Machine-learning estimates, not calculations

magnesium monoxide, titanium replacing magnesium complexed with iron replacing magnesium by surrogate HSE06 hybrid DFT -> pairing energy for (Fe_Mg–Ti_Mg)^{•••} formed from Fe_Mg^{•} + Ti_Mg^{••} (energy released on pairing) -0.79 eV
ordered zinc-blende SiGe, La_i diffusion, charge state +1 by ML-estimated r2SCAN meta-GGA -> migration barrier 1.78 eV
anatase titanium(IV) oxide [I41/amd, tetragonal], interstitial nitrogen complexed with interstitial potassium by ML-predicted HSE06 hybrid DFT -> pairing energy for Fermi level at the conduction band minimum (energy released on pairing) 0.34 eV
rutile germanium(IV) oxide [P42/mnm, tetragonal], bromine replacing oxygen complexed with arsenic replacing germanium by ML-predicted HSE06 hybrid DFT -> pairing energy for (As_Ge–Br_O)^{×} formed from As_Ge′ + Br_O^{•} (energy released on pairing) 0.96 eV
monoclinic gallium sesquioxide, tellurium replacing oxygen complexed with silicon replacing gallium by ML-predicted HSE06 hybrid DFT (remark: shallow levels aren't counted) -> (+7/+5) defect level above the top of the valence band 0.26 eV
aluminium arsenide, vacancy on the arsenic sublattice complexed with nickel replacing aluminum by estimated HSE06 hybrid DFT -> pairing energy for (Ni_Al–V_As)^{×} formed from Ni_Al′ + V_As^{•} (energy released on pairing) 1.2 eV
alpha-Al2O3 [R-3c], vacancy of Al next to interstitial Fe by ML-estimated HSE06 hybrid DFT -> pairing energy for neutral defects (energy released on pairing) 9.39 eV
hexagonal La2O3 [P-3m1], C on O's site next to Cl on O's site by ML-HSE06 hybrid DFT (remark: shallow levels aren't counted) -> (+7/+5) defect level below the bottom of the conduction band 2.87 eV
monoclinic HfO2 [P21/c], As on Hf's site next to C on O's site by estimated HSE06 hybrid DFT -> pairing energy for Fermi level in the middle of the gap (energy released on pairing) 2.74 eV
zinc telluride, diffusion of zinc-site molybdenum via zinc vacancies, charge state -2 by surrogate r2SCAN meta-GGA -> migration barrier 1.51 eV
zinc-blende GaAs [F-43m], As on Ga's site next to La on Ga's site by surrogate HSE06 hybrid DFT -> pairing energy for Fermi level in the middle of the gap (energy released on pairing) 0.17 eV
wurtzite ZnO [P63mc], Mo on Zn's site next to Si on Zn's site by ML-predicted HSE06 hybrid DFT (remark: shallow levels aren't counted) -> (+3/+2) defect level below the bottom of the conduction band 0.6 eV
cubic scandium sesquioxide, interstitial potassium complexed with arsenic replacing oxygen by surrogate HSE06 hybrid DFT -> pairing energy for neutral defects (energy released on pairing) 3.48 eV
aluminium nitride, strontium replacing aluminum complexed with arsenic replacing aluminum by ML-predicted HSE06 hybrid DFT -> pairing energy for neutral defects (energy released on pairing) 2.82 eV
fluorite ceric oxide, vacancy on the oxygen sublattice complexed with gallium replacing oxygen by estimated HSE06 hybrid DFT -> pairing energy for (Ga_O–V_O)^{•••} formed from Ga_O^{•} + V_O^{••} (energy released on pairing) 0.8 eV
α-quartz silicon(IV) oxide [P3221, trigonal], native oxygen interstitial complexed with silver replacing silicon by estimated HSE06 hybrid DFT (remark: shallow levels aren't counted) -> (−3/−5) defect level above the top of the valence band 5.79 eV
gallium monophosphide, interstitial iron complexed with germanium replacing gallium by ML-HSE06 hybrid DFT (remark: shallow levels aren't counted) -> (+2/+1) defect level above the top of the valence band 0.68 eV
indium monophosphide, fluorine replacing phosphorus complexed with silver replacing indium by estimated HSE06 hybrid DFT -> pairing energy for neutral defects (energy released on pairing) 3.17 eV
elemental silicon, interstitial nitrogen complexed with interstitial iron by ML-HSE06 hybrid DFT -> pairing energy for Fermi level in the middle of the gap (energy released on pairing) 1.29 eV
germanium, selenium on a lattice site complexed with palladium on a lattice site by estimated HSE06 hybrid DFT (remark: shallow levels aren't counted) -> (+1/0) defect level below the bottom of the conduction band 0.57 eV
SiC [F-43m], La migration by the vacancy mechanism, 3C, on C's site, paired with a vacancy of C, charge +3 by estimated HSE06 hybrid DFT -> migration barrier 6.06 eV
GaSb [F-43m], Y migration by the vacancy mechanism, zinc-blende, on Ga's site, paired with a vacancy of Ga, charge -1 by estimated r2SCAN meta-GGA -> migration barrier 1.98 eV
CuAu-type InGaAs2, iodine replacing arsenic complexed with copper replacing gallium, an ordered alloy by surrogate HSE06 hybrid DFT -> pairing energy for Fermi level at the conduction band minimum (energy released on pairing) 1.5 eV
2H-tungsten(IV) selenide [P63/mmc, hexagonal], zinc replacing tungsten complexed with molybdenum replacing tungsten by ML-estimated HSE06 hybrid DFT (remark: shallow levels aren't counted) -> (0/−1) defect level above the top of the valence band 0.37 eV